Machine-learning estimates, not calculations

## Pm-3n V3Si(110) grown on F-43m ScPtSb(110)
ML-predicted r2SCAN+rVV10 results
remark: this method failed a lab check: work of separation
separation work: 3.18 J/m2

## Pnma GeSe(100) grown on F-43m ThNiSn(110)
ML-predicted r2SCAN+rVV10 results
separation work: 1.26 J/m2